Within an ML model of a dielectric-dependent hybrid + spin-orbit coupling, BaSn0.25Ti0.75O3/SrSnO3 on SrTiO3(001) (remark: this method failed a lab check) is found to have a conduction band offset ΔE<sub>c</sub> (positive if lower in the first layer) of 0.44 eV.